Approximate values from a learned model for materials that may not exist (not simulated directly):

AlSb0.0625As0.9375/Al0.75In0.25As, (001) orientation, at the in-plane lattice constant of Si by ML-HSE06 + spin-orbit coupling (remark: this method failed a lab check) -> valence-band offset (AlAs0.9375Sb0.0625 minus In0.25Al0.75As) -0.07 eV
Co(0001)/orthorhombic perovskite-type SrSnO3(001) interface by ML-r²SCAN+rVV10 with HSE06 band edges -> barrier height Φ_Bn 0.19 eV
ZnAs2 (space group P43212), Fe on As's site by ML-hybrid DFT (HSE06) (remark: further charges may be stable) -> acceptor level (0/1-) above E_v 0.74 eV
cubic Os (space group Im-3m, cubic), Ag as a dilute alloying solute by ML-DFT (r2SCAN) -> enthalpy of solution from the pure element 2.37 eV
rhombohedral lithium strontium ruthenium oxide LiSr3RuO6 (space group R-3c, rhombohedral), calculated at 300 K by ML-DFT (r2SCAN) -> phonon thermal conductivity of the isotopically pure crystal 2.96 W/(m·K)
amorphous SiO2-Nb2O5-ZrO2-Al2O3 (molar ratio 68.2:9.8:16.2:5.8) by ML-r²SCAN+rVV10 (remark: a learned potential made the glass) -> mass density (ρ) 3.02 g cm⁻³
monoclinic magnesium iron tin oxide Mg7Fe5SnO18 (space group C2, monoclinic) by ML-r²SCAN+U -> effective mass of holes 7.3 m0
(10-1) monoclinic strontium nickel plutonium oxide SrNiPuO6 surface (space group C2/c, monoclinic) by ML-r²SCAN+U -> surface formation energy 0.68 J m-2